ML-r2SCAN+rVV10 gives P63/mmc BN(0001) on Fm-3m CaO(100) (remark: this method failed a lab check) a work per unit area to separate the interface into two free surfaces of 0.38 J/m2.

ML-r2SCAN+rVV10 gives a TaN (10-11) [P-62m]/tetragonal SrTiN2 (001) junction (remark: this method failed a lab check) a work per unit area to separate the interface into two free surfaces of 1.36 J/m2.

ML-r2SCAN+rVV10 gives P4/nmm LaOF(001) on Cmce CoGe2(110) (remark: this method failed a lab check) a work per unit area to separate the interface into two free surfaces of 0.97 J/m2.

ML-r2SCAN+rVV10 gives a cubic CoSi (111)/cubic AlAs (110) junction, fit 2 (remark: this method failed a lab check) a work per unit area to separate the interface into two free surfaces of 2.03 J/m2.

ML-r2SCAN+rVV10 predicts that an orthorhombic RuAl2 (001)/cubic Pt (111) junction (remark: this method failed a lab check) has a work per unit area to separate the interface into two free surfaces of 4.60 J/m2.

ML-r2SCAN+rVV10 predicts that a cubic NdPt2 (100)/orthorhombic V2B3 (010) junction (remark: this method failed a lab check) has a work per unit area to separate the interface into two free surfaces of 3.59 J/m2.

ML-r2SCAN+rVV10 predicts that a rhombohedral La4Ti3O12 (10-14)/cubic GaSb (110) junction (remark: this method failed a lab check) has a work per unit area to separate the interface into two free surfaces of 0.78 J/m2.

ML-r2SCAN+rVV10 gives a trigonal Sb2Te (0001)/orthorhombic NiGe (101) junction (remark: this method failed a lab check) a work per unit area to separate the interface into two free surfaces of 1.28 J/m2.

ML-r2SCAN+rVV10 predicts that a cubic ScS (100)/rhombohedral Ba3As2O8 (0001) junction (remark: this method failed a lab check) has a work per unit area to separate the interface into two free surfaces of 0.38 J/m2.

ML-r2SCAN+rVV10 predicts that a cubic MgPd (110)/hexagonal Mo2GaC (0001) junction (remark: this method failed a lab check) has a work per unit area to separate the interface into two free surfaces of 3.45 J/m2.

ML-r2SCAN+rVV10 gives Imma MgB7(011) on P6222 CrSi2(10-10) (remark: this method failed a lab check) a work per unit area to separate the interface into two free surfaces of 3.40 J/m2.

ML-r2SCAN+rVV10 predicts that a tetragonal CaMoO4 (001)/tetragonal LiOH (001) junction (remark: this method failed a lab check) has a work per unit area to separate the interface into two free surfaces of 0.41 J/m2.